At the ML-r²SCAN level, PbGa$_{2}$S$_{4}$ (Cccm) shows a transverse sound velocity of 2.19 km s⁻¹. At the ML-r²SCAN level, Bi2Ge3O9 (P63/m) shows a predicted minimum direct band gap with spin-orbit coupling of 3.62 eV.